Rough figures, taken from calculations and perturbed at random

formula & system & theory & remark & result \\
\hline
α-Al2O3 & F_O-Hf_Al pair & approximate HSE06 & some electrons of F_O–Hf_Al(-3) may be the host's own; some electrons of F_O–Hf_Al(-4) may be the host's own & energy of the -3/-4 transition above the valence band top 7.86 eV \\
4H-SiC & C atom occupying a Si site next to a vacancy on the Si site & approximate HSE06 & C_Si–v_Si can rearrange into a lower defect; v_Si can rearrange into a lower defect & binding energy in the neutral charge state 0.33 eV \\
baddeleyite-type HfO2 & single S atom replacing O in the first coordination shell of substitutional Ti on the Hf site & approximate HSE06 & S_O–Ti_Hf(+6) may not be converged; the host may rearrange around S_O–Ti_Hf(+6) & location of ε(+6/+4) above the valence band edge 0.98 eV \\